According to ML-r2SCAN, rock-salt CaPo has an effective mass of holes of 0.5 mₑ. At the ML-r2SCAN+rVV10 level, orthorhombic Rb2AgSb (Cmcm, no. 63) shows an effective mass of holes of 3.0 mₑ. According to ML-r2SCAN+rVV10, rhombohedral LiBa3US6 (R-3c, no. 167) has an effective mass of holes of 12 mₑ. At the ML-r2SCAN+rVV10 level, Ba4Te3Se (Cmmm) shows an effective mass of holes of 0.7 mₑ.